| formula | symmetry | functional | predicted electronic band gap [eV] |
|---|---|---|---|
| monoclinic Ba6AsSe2Cl3 | No. 12 | ML-r²SCAN+rVV10 | 0.00 |